Estimates, from a fitted model

# ML-estimated phononic thermal conductivity [W/(m K)]
Bi2NbTe4 = 0.77
CaAl8Pd4 = 3.4
LaMg2Bi2 = 4.9
Ga3SiGe = 4.1
Bi6CrMg3Te5 = 0.9
V3InTe2 = 5.1
AlTiRu2 = 15
Rb1.6K0.4Mg5P4 = 2.4
MgTi(CoAs)2 = 4.9
ScAgSe2 = 0.8
OTe (Fm-3m) = 6.2
Rb3SiAs7 = 0.69
ReTeSe = 10
Hg3SO5 = 1.2
CuBi0.95Sc0.05SeO = 1.2
AgCdInSe3 = 0.8
SrCu0.3P0.7Tb = 2.4